Within ML-r²SCAN, SiO2/HfO2 (amorphous, oxide dipole layer with B/Ca = 50/50, B + Ca dose: 10.9×10¹⁴ atoms/cm²) (remark: a learned potential made the glass; this method failed a lab check; the HfO2 is largely crystalline) is found to have a Vt shift of -0.605 V.

monoclinic Rb2SrZnCdS4 (space group C2/m, monoclinic) was studied in ML-HSE06, where its estimated band gap equals 3.29 eV.

Within ML-r2SCAN+rVV10 with HSE06 band edges, monolayer Sb2Te3 on ZrSiTe (remark: this method failed a lab check) is found to have a Schottky barrier Φn of 0.39 eV.

the fcc Rh(111)/orthorhombic Sr2SnS4(010) contact was studied in ML-r2SCAN+rVV10 with HSE06 band edges (remark: this method failed a lab check), where its Schottky barrier Φn equals 1.28 eV.

melt-quenched amorphous Hf0.65B0.24Si0.11Ox was studied in ML-r2SCAN+rVV10 (remark: a learned potential made the glass), where its density equals 7.16 g/cc.

Within ML-r2SCAN+rVV10, melt-quenched amorphous Mo–H (71 at.% Mo and 29 at.% H, 2.153 g/cm3) (remark: a learned potential made the glass) is found to have a Young's modulus of 190 GPa.

Within an ML model of the study of adsorption in HSE06 (starting from r2SCAN's structures), the orthorhombic Ca6In5Sn3Pd3(211) surface (space group Amm2, orthorhombic) is found to have a CO adsorption energy (HSE06) of -0.94 eV.

Within ML-HSE06 + SOC, Zn0.375Cd0.625Se/Zn0.4375Cd0.0625Mg0.5Se on Zn0.625Cd0.375Se(001) (remark: this method failed a lab check) is found to have a conduction band discontinuity ΔEc (positive if higher in the second layer) of 0.71 eV.

Within ML-r2SCAN+rVV10, the single-layer PdS2/Co(0001) interface is found to have a work of separation without relaxation of 2.22 J/m2.

NaMn(VO4)2 (space group C2/m) was studied in ML-r2SCAN+U and HSE06, where its εs equals 10.6.

Within ML-r²SCAN, trigonal Sr2Ca4La4Mg2Ag13Rh2 (space group P3, trigonal) is found to have an E_f of -0.32 eV/atom.

Within ML-r2SCAN with HSE06 band edges, Ca5Au2 on a Si(001) substrate (remark: this method failed a lab check) is found to have a Schottky barrier Φn of 0.21 eV.